Surrogate-model predictions

α-quartz SiO2 in P3221, Y on Si's site next to interstitial Cr by ML-HSE06 (remark: shallow levels aren't counted) → distance of the +2/+1 level below the conduction band 7.64 eV
hexagonal GaN, Si on the Ga site next to a Be interstitial by ML-estimated HSE06 (remark: shallow levels aren't counted) → energy of the +3/+1 transition below the conduction band bottom 0.39 eV